ML estimates for real and hypothetical materials:

amorphous Sb19Se54Te27 by ML-r2SCAN+rVV10 (remark: a learned potential made the glass) => energy of formation ΔEf -0.02 eV/atom
a-Y0.69Hf0.31O0.97N0.457 by ML-r2SCAN+rVV10 (remark: a learned potential made the glass) => energy of formation ΔEf -3.10 eV/atom
Fe62Y25Al5B8 metallic glass by ML-r²SCAN (remark: a learned potential made the glass) => energy of formation ΔEf 0.07 eV/atom
amorphous 60.4HfO2–25.8Ta2O5–13.8CaO (mol%) by ML-r2SCAN+rVV10 (remark: a learned potential made the glass) => energy of formation ΔEf -3.41 eV/atom